Ba2NdGaO5 (space group Iba2) / ML-r²SCAN / mdh* 3.03 m_e
Re2O5(SO4)2 (space group Pba2) / ML-r²SCAN+rVV10 / mdh* 12.6 m_e
CaS2F (space group C2/m) / ML-r²SCAN / mdh* 2.57 m_e
KTlGeOSeS (space group C2/m) / ML-r²SCAN+rVV10 / mdh* 2.78 m_e
KBiO2 (space group C2/c) / ML-r²SCAN / mdh* 1.84 m_e
ZnCr2ZrSe6 (space group Imma) / ML-r²SCAN+rVV10 / mdh* 0.98 m_e
Mg2Si2B2Se5S4 (space group P-1) / ML-r²SCAN / mdh* 2.46 m_e
Sr2UO4 (space group Pbam) / ML-r²SCAN+U / mdh* 9.8 m_e
K2Fe3AgF12 (space group P1) / ML-r²SCAN+U / mdh* 13.9 m_e
Mg3N6Te2 (space group Pbam) / ML-r²SCAN+rVV10 / mdh* 1.81 m_e
RaTi2In2Sb2O13 (space group P-1) / ML-r²SCAN / mdh* 7.8 m_e
PaO(BO3) (space group Pmma) / ML-r²SCAN+rVV10 / mdh* 3.84 m_e
YCrV2O8 (space group C2/m) / ML-r²SCAN+U / mdh* 5.6 m_e
Mg5Mn12Zn8O40 (space group C2) / ML-r²SCAN+U / mdh* 5.7 m_e
Ga2VCl8 (space group C2/c) / ML-r²SCAN+U+rVV10 / mdh* 18.6 m_e
NaTaP2O6(P2O7) (space group P2_12_12_1) / ML-r²SCAN / mdh* 12.9 m_e
K3OsNb2O9 (space group P-3m1) / ML-r²SCAN / mdh* 4.3 m_e
BaCu(VO4)F (space group P2_12_12_1) / ML-r²SCAN / mdh* 10.6 m_e
NaBaGaS3 (space group R3c) / ML-r²SCAN / mdh* 2.06 m_e
NaMg2Au2F13 (space group P-43m) / ML-r²SCAN / mdh* 17.5 m_e
CsK2MnBr5 (space group I4/mcm) / ML-r²SCAN+U+rVV10 / mdh* 5.7 m_e
BiAuF8 (space group P2_1/m) / ML-r²SCAN+rVV10 / mdh* 7.1 m_e
Rb2KZn2F7 (space group I4/mmm) / ML-r²SCAN / mdh* 6.7 m_e
Cs6Na3LaBi2Br18 (space group Fm-3m) / ML-r²SCAN+rVV10 / mdh* 7.7 m_e